{"formula": "Bi₄Ca₂MgZn", "sg": "I-4m2", "case": "neutral missing Ca atom, Ca-rich chemical potentials", "xc": "ML-r2SCAN+rVV10", "defect formation enthalpy ΔHf [eV]": 2.89}